Surrogate-model predictions for real and hypothetical materials (not simulated directly):

formula & symmetry & functional & remark & predicted band gap [eV] \\
\hline
KMgGaAs2 & Pnma & ML-HSE06+D3 & - & 1.19 \\
TbCrTe₄ & I4₁/amd & ML-hybrid DFT (HSE06) & 4f levels left out & 0.00 \\
SrTi(PO₄)₂ & P3̄ & ML-hybrid DFT (HSE06) & - & 4.38 \\
PdZnF4 & P4/nmm & ML-HSE06+D3 & - & 3.49 \\
Ba₇PdS₈F₈ & Pmmm & ML-hybrid DFT (HSE06) & - & 1.80 \\
Rb2CdCl3F & Immm & ML-hybrid DFT (HSE06) & - & 5.00 \\
K₅Sr₃PaPbS₉ & C2/m & ML-hybrid DFT (HSE06) & - & 3.01 \\
Sr₉As₄O₂ & P2₁ & ML-hybrid DFT (HSE06) & - & 0.39 \\
Si₄H₆Br₃LiO₆ & P2₁/c & ML-hybrid DFT (HSE06) & - & 5.98 \\
InClF₂ & I4₁/amd & ML-hybrid DFT (HSE06) & - & 4.54 \\
Ba₃Sm₄O₉ & Cccm & ML-hybrid DFT (HSE06) & 4f levels left out & 4.58 \\
ThGa₂Ni₂O₇ & P1 & ML-hybrid DFT (HSE06) & - & 4.00 \\
CaInON & Cc & ML-HSE06 with spin-orbit coupling & - & 2.05 \\
Mn11H17C5N2O8 & P-4 & ML-hybrid DFT (HSE06) & - & 3.22 \\
NdAl₃(LaO₃)₄ & C2/c & ML-hybrid DFT (HSE06) & 4f levels left out & 5.36 \\
RuBeSi & Fdd2 & ML-G0W0 with spin-orbit coupling & - & 0.84 \\